Machine-learning estimates, not calculations

| Crystal | Method | Interfacial work of separation [J/m^2] |
|---|---|---|
| Fd$\bar{3}$m LaMg$_{2}$(110) covered by Pa$\bar{3}$ PdSb$_{2}$(110) | ML-estimated r2SCAN+rVV10 | 2.81 |